Predictions of a model fitted to DFT for real and hypothetical materials (not simulated directly)

When Ag2PbSnCl6 [R3] is calculated with ML-r2SCAN+rVV10, the compression modulus is 23.6 GPa.
We ran ML-r2SCAN with HSE06 band edges on V2B3 in contact with AlGaN2(0001) (remark: this method failed a lab check) and found that its Schottky barrier height for electrons is 1.98 eV.
When ZrRu on β-Ga2O3(100) is calculated with ML-r²SCAN, the interface energy per unit area is -2.05 J m-2.
We ran ML-r2SCAN+rVV10 on amorphous In0.41Zn0.37Ga0.22O1.315 (remark: a learned potential made the glass) and found that its Young's modulus (Y) is 103 GPa.
When Ca3Ta(CN2)2F5 [Cm] is calculated with ML-HSE, the ε∞ is 2.98.
When MnBiS2Cl [Pnma] (for T = 300 K) is calculated with ML-r2SCAN+rVV10, the lattice thermal conductivity without isotope scattering is 1.48 W/m·K.
We ran ML-r2SCAN+rVV10 on Bi2Te3 [R-3m] and found that its orientation-averaged linear expansion coefficient α(300 K) is 13.3 ×10⁻⁶ K⁻¹.
We ran ML-r²SCAN on La2H15C14SNO3 [P1] (remark: without LO-TO splitting) and found that its highest optical phonon frequency at Γ is 3406 cm⁻¹.
We ran ML-r²SCAN on Ba2Ir3SP4 [P-4m2] and found that its Drude plasma frequency is 3.54 eV.
We ran ML-r2SCAN, quasi-harmonic to first order on La3GaO6 [P-1] and found that its average linear CTE at 300 K (r2SCAN) is 7.7 ×10⁻⁶ K⁻¹.
We ran ML-r2SCAN and HSE06 on Tm2WO6 [P2/c] and found that its static relative permittivity is 18.4.
When the (201) surface of Mg5Si5As3P5N2 [Cc] is calculated with ML-r²SCAN, the E_surf is 0.96 J m-2.
We ran ML-r²SCAN on SrZnGaCoPt [P4/mmm] and found that its modulus of rigidity (G) is 32.0 GPa.
We ran ML-r²SCAN on the (100) surface of BaSrO2 [I4_1/amd] and found that its ionization potential (IP) is 3.26 eV.
We ran ML-r2SCAN+rVV10 on bilayer Pt2SbTe2 (remark: this method failed a lab check) and found that its work of separation W_sep is 0.559 J m-2.
When the (011) surface of CoIrGe [Pnma] is calculated with ML-r²SCAN, the E_surf is 1.56 J m-2.